These calculated values have been blurred a little, so none is exact.

The approximate r2SCAN+rVV10 number for the work of separation of P3121 IrGe4(10-11) on Fm-3m NbN(100) is 2.1 J/m².
Result for AgInSe₂(110) (I4̄2d) deposited on TiCoSb(110) (F4̄3m), approximate r2SCAN+rVV10 level, work of separation: about 1.90 J/m².
Based on approximate r2SCAN+rVV10, the work of separation for Pnma SrNbO3(010) on I4/m Ga2Te5(121) (remark: this method failed a lab check: work of separation) is estimated at about 1.3 J/m².
Entry for RbLaSe₂(0001) (R3̄m) deposited on TiS₂(0001) (P3̄m1): approximate r2SCAN+rVV10 work of separation = about 0.94 J/m².
Approximate r2SCAN+rVV10 work of separation for Fm-3m Ag(100) on P4mm PbTiO3(100) (remark: this method failed a lab check: work of separation): about 0.8 J/m².
